Approximate values from a learned model for materials that may not exist (not simulated directly).

RbK3Cu12Se8(001) slab [Pm]
functional: ML-r2SCAN meta-GGA
surface energy: 0.24 J/m²

amorphous Si83Co17 oxynitride with 18% N
functional: ML-r2SCAN+rVV10
remark: a learned potential made the glass
density: 2.73 g/cm³

Fm-3m RbCl(100) on Immm Na2PdS2(011)
functional: ML-r2SCAN+rVV10
remark: this method failed a lab check
work of separation: 0.36 J/m²

Cu5RuO4 [P2/m], paired Ru-on-Cu and Cu-on-Ru antisites, charge: 0
functional: ML-r2SCAN meta-GGA
energy to exchange two nearby atoms: 1.65 eV

Na7CuTe2O10 [P-1]
functional: an ML model of an optimally tuned hybrid with spin-orbit coupling
predicted band gap: 3.40 eV

Mn4CuWO10 [C2/c]
functional: ML-r2SCAN+U
predicted band gap: 0.56 eV

Ge2Mg [Cmmm]
functional: ML-r2SCAN meta-GGA
shear modulus: 23.0 GPa

Cs2MgSi2HgTe2O11 [Cc]
functional: ML-HSE06 hybrid DFT
predicted band gap: 4.20 eV